Estimated by a model fitted to DFT

We ran ML-r2SCAN+rVV10 on Pnma SrCO3(001) on Pnma LaInO3(110) and found that its work of separation is 1.15 J/m².